Surrogate-model predictions for known or invented materials:

We ran ML-DFT-r2SCAN on calcite-type BaCO₃ and found that its optical dielectric constant is 2.7.

When K2Pd3S4 in P1 is calculated with ML-DFT-r2SCAN, the optical dielectric constant is 6.8.

When tetragonal Cs₂F₄Ni in I4/mmm, No. 139 is calculated with ML-DFT-HSE06, the optical dielectric constant is 2.4.

When Cu3(SeO3)2I2 in C2/m is calculated with ML-DFT-r2SCAN, the optical dielectric constant is 5.2.

When rhombohedral Ag₃LaS₃ in R-3, No. 148 is calculated with ML-DFT-HSE06, the optical dielectric constant is 6.5.

We ran ML-DFT-HSE06 on Cs2Ag(H2P2O7)2·2H2O in P-1 and found that its optical dielectric constant is 2.4.

When trigonal Ba₃O₉Ti₂Zr in P-3m1, No. 164 is calculated with ML-DFT-HSE06, the optical dielectric constant is 5.0.

When rhombohedral As₃NaO₁₂Zr₂ in R-3c, No. 167 is calculated with ML-DFT-HSE06, the optical dielectric constant is 2.8.

When monoclinic CoF₈La₂ in C2/c, No. 15 is calculated with ML-DFT-HSE06, the optical dielectric constant is 2.5.

We ran ML-r²SCAN+U and HSE06 on triclinic CaLaMo₃O₁₂Y₂ in P-1, No. 2 and found that its optical dielectric constant is 5.6.

When orthorhombic Cu₃O₁₂P₃Sr in Imma, No. 74 is calculated with ML-r²SCAN+U and HSE06, the optical dielectric constant is 3.5.

When monoclinic AsLi₅O in C2/m, No. 12 is calculated with ML-DFT-r2SCAN, the optical dielectric constant is 5.3.

We ran ML-r²SCAN and r²SCAN+rVV10 on monoclinic AsBi₃S₆ in P2₁/m, No. 11 and found that its optical dielectric constant is 12.

We ran ML-r²SCAN+U and HSE06 on SrCaMnRuO5 in C2 and found that its optical dielectric constant is 5.6.

We ran ML-DFT-HSE06 on rhombohedral As₃O₁₂RbZr₂ in R-3c, No. 167 and found that its optical dielectric constant is 2.8.

We ran ML-DFT-r2SCAN on monoclinic O₄₇Sn₈TeTi₁₆ in Cm, No. 8 and found that its r2SCAN high-frequency relative permittivity is 5.9.

When orthorhombic CaHfSe₃ in Pnma, No. 62 is calculated with ML-HSE06, on the structure from r²SCAN, the ε∞ (HSE06) is 8.0.

When monoclinic AlP₂Rb₃ in C2/c, No. 15 is calculated with ML-r²SCAN and r²SCAN+rVV10, the optical dielectric constant is 5.1.

When Na12Cd3TcBr22 in P1 is calculated with ML-DFT-HSE06, the optical dielectric constant is 3.1.

We ran ML-DFT-r2SCAN on rhombohedral Ba₃O₉Y₄ in R-3, No. 148 and found that its optical dielectric constant is 3.9.

We ran ML-DFT-r2SCAN on monoclinic Mg₂O₈Pb₃ in C2/m, No. 12 and found that its r2SCAN high-frequency relative permittivity is 4.5.

When CaMgZr2Bi4O12 in R3 is calculated with ML-DFT-r2SCAN, the r2SCAN high-frequency relative permittivity is 5.2.

We ran ML-DFT-r2SCAN on monoclinic BrCd₂FO₇Se₂Ti in P2₁, No. 4 and found that its optical dielectric constant is 3.9.

When C13H10N2O4 in P-1 is calculated with ML-DFT-r2SCAN, the r2SCAN high-frequency relative permittivity is 3.2.